Estimated by a model fitted to DFT

Calculations on Pt(111) on RhSi(001) (FeSi structure) with ML-predicted r²SCAN+rVV10 (remark: this method has passed no lab check, and failed one on pairs that react) yield an ideal work of separation of 3.5 J/m^2.
Calculations on I4/mcm W$_{2}$B (001)/Fm$\bar{3}$m Na$_{2}$S (111) with ML-predicted r²SCAN+rVV10 (remark: this method failed a lab check: work of separation) yield an ideal work of separation of 0.79 J/m^2.
With ML-predicted r²SCAN+rVV10, we obtain for Pnma PtSi (011)/Cmce Ga (001) an ideal work of separation of 1.64 J/m^2.
Calculations on I4/mcm Ta$_{2}$B (001)/P6$_{3}$/mmc NbSe$_{2}$ (0001) with ML-predicted r²SCAN+rVV10 yield an ideal work of separation of 2.57 J/m^2.
With ML-predicted r²SCAN+rVV10, we obtain for R$\bar{3}$m Bi$_{2}$Te$_{2}$Se (0001)/Fd$\bar{3}$m C (110) an ideal work of separation of 0.94 J/m^2.
With ML-predicted r²SCAN+rVV10, we obtain for Pbam Ti9Se2(010) on F-43m BeS(110) (remark: this method failed a lab check: work of separation) an ideal work of separation of 0.98 J/m^2.
Calculations on Pm-3m Sc3InN(100) on Fm-3m NbN(100) with ML-predicted r²SCAN+rVV10 yield an ideal work of separation of 3.91 J/m^2.
With ML-predicted r²SCAN+rVV10, we obtain for I$\bar{4}$2d MgGeAs$_{2}$ (001)/F$\bar{4}$3m ZnTe (110) an ideal work of separation of 0.72 J/m^2.